ML estimates for materials that may not exist

ML-HSE06 hybrid DFT run on barium protactinium phosphide Ba2PaP3 (No. 12) finished: predicted Eg (direct) = 1.26 eV
ML-r2SCAN meta-GGA run on Sr2PtGaN (P4/mmm) finished: formation enthalpy with spin-orbit coupling = -0.70 eV atom⁻¹
ML-r2SCAN+U run on Sc2TiCu5NiO12 (No. 2) finished: maximum on-site magnetic moment = 1.46 μB
ML-r2SCAN + SOC run on rubidium indium oxide RbInO2 (No. 122) finished: band gap Eg including spin-orbit coupling (r2SCAN) = 2.18 eV
ML-HSE06 hybrid DFT run on Sr8Sb5Br (No. 82) finished: predicted Eg (direct) = 1.65 eV
ML-r2SCAN meta-GGA run on Ba3GeRu2O9 (No. 2), T = 300 K finished: frequency at which the normalised accumulated lattice thermal conductivity reaches 90% = 186 cm⁻¹
ML-r2SCAN+rVV10 run on Ga8H10Mn3Ge8O10 (P21/c) finished: largest sphere-integrated spin magnetisation = 3.95 μB
ML-r2SCAN meta-GGA run on intermetallic AlZnGa2Sn4 (No. 38) finished: solar absorptance αs (opaque) = 17.1 %
ML-r2SCAN+rVV10 run on Na(110)/B-terminated aluminium diboride-type AlB2(0001) finished: interlayer distance at the interface = 2.16 Å
ML-r2SCAN meta-GGA run on hafnium titanium manganese carbide Hf2Ti16Mn3C4 (No. 191) finished: reflectance at 550 nm = 53.1 %
ML-r2SCAN meta-GGA run on hafnium iridium carbide HfIr3C (No. 123) finished: CIELAB lightness L* = 74.6
ML-r2SCAN + SOC run on tantalum vanadium copper oxide Ta4V6Cu10O35 (No. 146) finished: conduction-band spin splitting = 0.5 meV
ML-r2SCAN meta-GGA run on LaY9Zn10Ni3W4 (No. 123) finished: Debye temp. = 292 K
ML-r2SCAN meta-GGA run on MgTa5Ru6 (Cmmm) finished: imaginary part of the interband dielectric function at 5 eV = 14.9
ML-r2SCAN+U+rVV10 run on cobalt iron oxide CoFe5O12 (No. 12), T = 300 K finished: frequency at which the normalised accumulated lattice thermal conductivity reaches 50% = 134 cm⁻¹
ML-r2SCAN+rVV10 run on SbH15C15O3 (No. 166) finished: volume per atom = 9.85 Å³/atom